Rough figures, taken from calculations and perturbed at random

Interstitially diffusing Ru, q = +1 in garnet Y3Al5O12 (unpaired electrons: 1) was studied in approximate r2SCAN, where its rate-limiting migration barrier (along [1 1 1]) equals 0.69 eV.
Within approximate r2SCAN, Ti migration by the interstitial mechanism in MgO in Fm-3m (rock-salt, charge +2, unpaired electrons: 2) (remark: In r2SCAN a form with the displaced host atom further from the guest, or the host further rearranged, lies up to 0.2 eV below the lowest compact form) is found to have a diffusion barrier (in all three dimensions) of 0.65 eV.
Pt atom at an interstitial site in charge state +2 in HfSiO4 (zircon-type) was studied in approximate HSE06, where its hopping barrier for long-range diffusion (along [0 0 1]) equals 1.65 eV.
Within approximate r2SCAN, vacancy-assisted Sn on Si sites (with V_Si), q = -1 in 3C-SiC (unpaired electrons: 1) (remark: The final single points moved r2SCAN's barrier by -0.13 eV, so it depends on the k-points, or on which electronic state a run finds; At the lowest form or the saddle a carrier is only weakly bound, and spreads over much of the supercell) is found to have a rate-limiting migration barrier (in all three dimensions) of 4.13 eV.
Within approximate r2SCAN, interstitially diffusing Pd with charge +2 in TiO2 in I41/amd (anatase) is found to have a rate-limiting migration barrier (in all three dimensions) of 1.2 eV.
P_i^-1 in wurtzite BeO was studied in approximate r2SCAN, where its energy barrier for diffusion (excluding formation) (in all three dimensions) equals 1.24 eV.
Within approximate r2SCAN, the interstitial Si atom with charge +2 in BN (zinc-blende) is found to have a kinetic barrier to long-range diffusion (in all three dimensions) of 4.47 eV.
B_i(-1) in zinc-blende ZnS was studied in approximate r2SCAN, where its migration barrier (in all three dimensions) equals 1.09 eV.
Within approximate r2SCAN, La atom at an interstitial site in the +3 charge state in C (diamond-cubic) (remark: In r2SCAN, with 2 unpaired electrons, a form that isn't compact lies up to 1.6 eV below the one that the barrier counts from) is found to have a diffusion barrier (in all three dimensions) of 2.71 eV.
Al atom at an interstitial site with charge +3 in Ga2O3 (β-phase) was studied in approximate r2SCAN, where its migration barrier (along [0 0 1]) equals 0.85 eV.
The interstitial Pd atom with charge +2 in SnO2 (rutile) was studied in approximate r2SCAN, where its activation energy for migration (along [0 0 1]) equals 1.06 eV.
Within approximate r2SCAN meta-GGA, interstitial vanadium diffusion in monoclinic ZrO2 (doubly positive, unpaired electrons: 3) is found to have a [1 0 1] migration barrier of 2.29 eV.
F interstitial in TaC in Fm-3m (rock-salt) was studied in approximate r2SCAN, where its migration barrier (in all three dimensions) equals 1.53 eV.
Within approximate r2SCAN, the +2 state of interstitial Pt atoms in quartz-type GeO2 is found to have a migration enthalpy (along [0 0 1]) of 1.17 eV.
Mo interstitial, q = +3 in GaN in P63mc (wurtzite, unpaired electrons: 3) was studied in approximate r2SCAN (remark: If the spin changes on the way, to 1 unpaired electrons, the barrier in r2SCAN could be as low as 1.70 eV; If the spin changes on the way, to 1 unpaired electrons, the barrier in HSE06 could be as low as 1.93 eV), where its energy barrier for diffusion (excluding formation) (within the (0 0 1) plane) equals 1.89 eV.
Mobile interstitial Co [0] in polar orthorhombic HfO2 (unpaired electrons: 1) was studied in approximate r2SCAN, where its hopping barrier for long-range diffusion (along [0 0 1]) equals 2.05 eV.